Estimates, from a fitted model

For each compound: ML-estimated characteristic Debye temperature [K]; ML-estimated shear modulus [GPa]
O4TmBa2 = 310 44
ordered In0.5Al0.5 = 200 13
NbAgSnI2 = 140 15
LaNiCoO4 = 410 59
ZnSm2Se4 = 220 25
HfNi0.9585Ir0.0504Sn (F-43m, no. 216) = 350 73
BaRu2 = 160 23
cesium zinc trifluoride (CsZnF3) = 270 23
GdRu5 = 320 80
Li2SiCu = 460 43
Rb12Ce4S13 = 190 12
AsTe3 = 160 15
Mn5V3O16 = 480 46
SrOs4P12 = 500 100
LaPbNiO4 = 330 53
TiCoAs = 480 90
FePtP3 = 470 110
EuMg1.25Pb0.75 = 200 24
TaIn2Pd2 = 220 46
Na2S0.8W0.2O4 = 390 22
Au0.44Pd0.56Te2 = 190 24
Eu2Ti (P63/mmc) = 150 13
Ba2Tb2Fe5Si6 = 350 51
Fe0.42Rh1.58 = 430 120